Approximate values from a learned model for possibly hypothetical materials.

Formula  Symmetry  Functional  Remark  Result
CH3O4PZn  No. 148  ML-r²SCAN+rVV10  -  bulk modulus 42.5 GPa
rhombohedral La4Ti3O12(0001) with a cubic FeCo(110) overlayer  -  ML-r²SCAN+rVV10 with HSE06 band edges  this method failed a lab check  Schottky barrier Φn 0.58 eV
amorphous 65.1Sc2O3–23.6Ta2O5–11.3ZrO2 (mol%)  -  ML-r2SCAN meta-GGA  a learned potential made the glass  static relative permittivity 21.3
Li4(OH)3F  C2221  ML-r2SCAN meta-GGA  -  ε(0) 4.79